ML-DFT-r2SCAN gives Sr3Sb2O6 (P-1, triclinic) a vibrational free energy at 100 K of 46.4 meV atom⁻¹.
ML-r²SCAN+rVV10 and r²SCAN gives La2GeI2 (R-3m, rhombohedral) a mean longitudinal optical phonon energy of 20.6 meV.
ML-DFT-r2SCAN gives the (111) surface of CuIn2 (Fm-3m) a mean in-plane tensile surface stress of 0.86 N/m.
ML-r²SCAN+rVV10 predicts that Cs2Mg3Al6Te14 (I-42m) (at 300 K) has a 50% thermal conductivity accumulation frequency of 26.1 cm^-1.
ML-DFT-r2SCAN gives DyGe3RhF7 (P4/mmm, tetragonal) a reflectivity (450 nm) of 23.0 %.
ML-r²SCAN+rVV10 predicts that Rh2La2Te (P63/mmc, hexagonal) has an energy width ΔE of the hyperbolic window of 0.000 eV.
ML-r²SCAN+rVV10 gives TlBeBrF2 (P21/m) an estimated smallest direct gap including spin–orbit coupling (SOC) of 4.10 eV.
ML-r²SCAN with HSE06 band edges gives substitutional phosphorus on the sulfur site in olivine-type calcium thiosilicate (in the growth environment that most promotes this defect) (remark: further charges may be stable) a ΔEf(q = -1) with the Fermi energy at the VBM of 4.02 eV.
ML-r²SCAN+rVV10 shifted to the HSE06 gap gives Sr2GeTe3 (C2/c, monoclinic) a real part of the complex refractive index at 589 nm of 3.43.
ML-DFT-r2SCAN gives NiV14Al2Sc3 (Pmm2, orthorhombic) a reflectivity (650 nm) of 59.3 %.
ML-r²SCAN+rVV10 and r²SCAN gives Ca2La2S5 (P-3m1, trigonal) an IR intensity of the most intense mode of 1904 km/mol.
ML-DFT-r2SCAN gives Sr2MgReO6 (I4/m) a maximum local moment m_max of 0.45 Bohr magnetons.